Properties predicted by machine learning for materials that may not exist.

ML-r2SCAN+rVV10 gives amorphous 45.7Al₂O₃–35.7SiO₂–9.3Li₂O–9.3SrO (mol%) (remark: a learned potential made the glass) a Young's modulus of 103 GPa. ML-r2SCAN, quasi-harmonic to first order gives rhombohedral PrMo₄W₂S₈ (R3̄m) a mean linear thermal expansion at 300 K by r2SCAN of 7.9 10⁻⁶/K. ML-r2SCAN+rVV10 gives monoclinic Sr₂CaCr₂Fe₄B₃(1 0 0) (Pm) a surface energy of 1.01 J/m². ML-HSE06 predicts that monoclinic K₂NaTlCl₆ (P2₁/c) has an estimated band gap of 3.73 eV.